- amorphous Sb70Y30 oxide: ML-r2SCAN (remark: a learned potential made the glass) predicted Eg (with band tails) 2.85 eV